Co4NiPt (space group Pmmm, No. 47), (001) slab | ML-DFT (r2SCAN) | vacuum work function 4.76 eV
Fm-3m CaF2(111) on P4/nmm SrHCl(001) | ML-r2SCAN+rVV10 with HSE06 band edges | valence band offset of CaF2 with respect to SrHCl -3.38 eV
P-3m1 SrMg2Bi2(0001) on Fddd InOF(011) | ML-r2SCAN+rVV10 with HSE06 band edges | valence band offset of SrMg2Bi2 with respect to InOF 3.81 eV
amorphous Hf50La29Si21 oxynitride with 17% N | ML-r2SCAN+rVV10 (remark: a learned potential made the glass) | density 7.22 g/cm3